Surrogate-model predictions

Interstitial As (As_{i}) diffusion in cubic silicon carbide in F-43m (3C, +3 charge state) was studied in estimated HSE06, where its migration barrier equals 3.34 eV. Within ML-predicted r2SCAN, diffusion of the Br_{O}-V_{O} complex in tetragonal titania in I4_1/amd (anatase, +3 charge state) is found to have a migration barrier of 1.97 eV. Interstitial As (As_{i}) diffusion in hexagonal silicon nitride in P6_3/m (β-phase, neutral) was studied in ML-r2SCAN, where its migration barrier equals 0.27 eV. Pt migration by the interstitial mechanism in GaSb in F-43m (zinc-blende, charge +2) was studied in surrogate r2SCAN, where its migration barrier equals 0.77 eV. Diffusion of the C_{O}-V_{O} complex in trigonal silicon dioxide in P3_221 (α-quartz, +2 charge state) was studied in surrogate r2SCAN, where its migration barrier equals 3.78 eV. Diffusion of the P_{W}-V_{W} complex in cubic tungsten in Im-3m (bcc) was studied in ML-estimated r2SCAN, where its migration barrier equals 1.98 eV. Mg migration by the vacancy mechanism in TiSi2 in Fddd (C54, on Ti's site, paired with a vacancy of Ti) was studied in estimated r2SCAN, where its migration barrier equals 3.77 eV. Cr migration by the interstitial mechanism in Ga2O3 in C2/m (β-phase, charge 0) was studied in surrogate r2SCAN, where its migration barrier equals 0.39 eV. Within ML-estimated r2SCAN, diffusion of the Hf_{C}-V_{C} complex in cubic carbon in Fd-3m (diamond-cubic, -2 charge state) is found to have a migration barrier of 8.43 eV. Within ML-r2SCAN, interstitial Si (Si_{i}) diffusion in tetragonal zirconium dioxide in P4_2/nmc (tetragonal, neutral) is found to have a migration barrier of 1.32 eV. Within ML-predicted r2SCAN, interstitial I (I_{i}) diffusion in orthorhombic hafnia in Pca2_1 (polar orthorhombic, +1 charge state) is found to have a migration barrier of 1.15 eV. Within ML-predicted HSE06, diffusion of the Fe_{Ga}-V_{Ga} complex in cubic gallium(III) arsenide in F-43m (zinc-blende, +2 charge state) is found to have a migration barrier of 2.4 eV.